Estimated by a model fitted to DFT

Formula & Symmetry & Case & Method & Remark & Result \\
\hline
monoclinic ZrO₂ & - & pair made of an O-site vacancy and Cr in an interstitial position & ML-predicted HSE06 & - & binding energy (positive if they attract) (v_O(+1) + Cr_i(0) → v_O–Cr_i(+1)) 1.26 eV \\
wurtzite BeO & - & pair made of B incorporated on the Be sublattice and Mg incorporated on the Be sublattice & surrogate HSE06 & shallow levels aren't counted & transition level above valence band (-3/-4) 8.97 eV \\
hexagonal La₂O₃ & - & pair made of Cu incorporated on the La sublattice and a La-site vacancy & ML-estimated HSE06 & - & binding energy (positive if they attract) (between neutral defects) 1.01 eV \\
3C-SiC & F-43m & pair made of P incorporated on the Si sublattice and a C-site vacancy & ML-predicted HSE06 & - & binding energy (positive if they attract) (P_Si(+1) + v_C(0) + e⁻ → P_Si–v_C(0)) 1.38 eV \\
alpha-Al₂O₃ & - & pair made of Be incorporated on the Al sublattice and Si incorporated on the Al sublattice & ML-HSE06 & shallow levels aren't counted & transition level above valence band (+2/+1) 0.5 eV \\
wurtzite GaN & - & pair made of F in an interstitial position and Mn in an interstitial position & estimated HSE06 & - & binding energy (positive if they attract) (between neutral defects) 2.67 eV \\
periclase (MgO) & - & pair made of Al incorporated on the Mg sublattice and Be in an interstitial position & ML-predicted HSE06 & - & binding energy (positive if they attract) (Al_Mg(+1) + Be_i(0) + e⁻ → Al_Mg–Be_i(0)) 0.42 eV \\
zircon-type ZrSiO₄ & - & pair made of Fe incorporated on the Si sublattice and La incorporated on the Zr sublattice & ML-HSE06 & shallow levels aren't counted & transition level above valence band (+1/0) 0.32 eV \\
ZB InP & - & pair made of Cd incorporated on the In sublattice and F in an interstitial position & ML-HSE06 & shallow levels aren't counted & transition level above valence band (0/-2) 0.73 eV \\
cubic AlAs & - & pair made of P incorporated on the Al sublattice and an Al-site vacancy & ML-estimated HSE06 & shallow levels aren't counted & transition level above valence band (-1/-2) 2.02 eV \\
ferroelectric orthorhombic HfO₂ & - & pair made of K incorporated on the Hf sublattice and H in an interstitial position & estimated HSE06 & shallow levels aren't counted & transition level above valence band (0/-2) 1.55 eV \\
cubic ZnTe & F-43m & pair made of Be incorporated on the Zn sublattice and P incorporated on the Te sublattice & ML-HSE06 & - & binding energy (positive if they attract) (Be_Zn(0) + P_Te(-1) → Be_Zn–P_Te(-1)) 0.05 eV \\
beta-Ga₂O₃ & - & pair made of C incorporated on the Ga sublattice and C incorporated on the O sublattice & estimated HSE06 & - & binding energy (positive if they attract) (Fermi level at the host's own trapped hole's level) 0.96 eV \\
2H-WS₂ & P6₃/mmc & pair made of Se incorporated on the S sublattice and Si incorporated on the W sublattice & ML-estimated HSE06 & - & binding energy (positive if they attract) (Se_S(0) + Si_W(0) → Se_S–Si_W(0)) -0.06 eV \\
diamond cubic Si & - & pair made of Cl in an interstitial position and vanadium in an interstitial position & surrogate HSE06 & - & binding energy (positive if they attract) (between neutral defects) 1.41 eV \\
zinc blende Si₀.₅Ge₀.₅ & - & pair made of As incorporated on the Si sublattice and Be in an interstitial position, ordered mixed crystal & estimated HSE06 & - & binding energy (positive if they attract) (As_Si(+1) + Be_i(0) → As_Si–Be_i(+1)) 0.16 eV \\
bixbyite In₂O₃ & Ia-3 & pair made of As incorporated on the O sublattice and F incorporated on the O sublattice & ML-predicted HSE06 & - & binding energy (positive if they attract) (As_O(+1) + F_O(+1) → As_O–F_O(+2)) -0.03 eV \\
rutile GeO2 & P42/mnm & Na on Ge's site next to Ti on Ge's site & ML-predicted HSE06 & shallow levels aren't counted & transition level above valence band (0/-1) 0.79 eV \\
rock salt TiC & Fm-3m & V_Ti-mediated Ag_Ti diffusion & ML-estimated r2SCAN & - & migration barrier 4.96 eV \\
anatase (TiO₂) & - & pair made of Cl incorporated on the O sublattice and P incorporated on the Ti sublattice & ML-predicted HSE06 & - & binding energy (positive if they attract) (Cl_O(+3) + P_Ti(+1) → Cl_O–P_Ti(+4)) 0.46 eV \\
C & Fd-3m & interstitial Co next to interstitial H & ML-HSE06 & - & binding energy (positive if they attract) (Co_i(+1) + H_i(0) → Co_i–H_i(+1)) 0.78 eV \\
InGaZnO4 & P2/m & Be on Zn's site next to Si on Zn's site, an ordered alloy & ML-HSE06 & - & binding energy (positive if they attract) (Be_Zn(0) + Si_Zn(+2) → Be_Zn–Si_Zn(+2)) 0.15 eV \\
diamond-cubic Ge & - & pair made of substitutional Bi and Na in an interstitial position & ML-estimated HSE06 & shallow levels aren't counted & transition level above valence band (+2/0) 0.58 eV \\
h-BN & P63/mmc & C on N's site next to interstitial F & ML-HSE06 & - & binding energy (positive if they attract) (C_N(0) + F_i(0) → C_N–F_i(0)) 2.72 eV \\